Estimated by a model fitted to DFT

- bixbyite In2O3, Re on In's site next to interstitial Na: estimated HSE06 binding energy with pair and constituents neutral -0.16 eV
- silicon, interstitial vanadium atom next to an interstitial Cr atom: ML-DFT-HSE06 binding energy (positive if they attract) (Cr_i(0) + vanadium_i(0) → Cr_i–vanadium_i(0)) 1.11 eV
- monoclinic ZrO2, magnesium at a zirconium site paired with phosphorus substituting for oxygen: surrogate HSE06 binding energy (attraction positive) for Mg_Zr(-2) + P_O(+5) → Mg_Zr–P_O(+3) 3.84 eV
- alpha-quartz GeO2, Ga on O's site next to interstitial H: ML-estimated HSE06 charge-conserving binding energy for Ga_O(+3) + H_i(+1) → Ga_O–H_i(+4) -0.89 eV